Approximate values from a learned model (not simulated directly):

* InZnErCs$_{6}$Te$_{6}$ (P-1, #2), zinc on the cesium site: ML-HSE06 (remark: further charges may be stable; 4f levels left out) transition level above valence band (0/-1) 1.4 eV
* Cr(SH)S (#62), As<sub>Cr</sub> center: ML-HSE06 (remark: further charges may be stable) transition level above valence band (0/-1) 1.8 eV
* Tl<sub>2</sub>PtSe<sub>2</sub> (#36), V<sub>Se</sub> center: ML-r²SCAN with HSE06 band edges (remark: further charges may be stable) transition level above valence band (0/-1) 0.6 eV
* LaSe2 (P21/c), F on Se's site: ML-r²SCAN+rVV10 with HSE06 band edges (remark: further charges may be stable) transition level above valence band (0/-1) 0.1 eV